Machine-learning estimates for possibly hypothetical materials.

Crystal & Functional & Remark & Result \\
\hline
Ti3Re on amorphous Al2O3 with 2 O/nm² between them & ML-r2SCAN & a learned potential made the glass; this method failed a lab check & effective work function 3.71 eV \\
ML HfSe2/AuIn2(111) & ML-r2SCAN+rVV10 with HSE06 band edges & this method failed a lab check & electron barrier 0.21 eV \\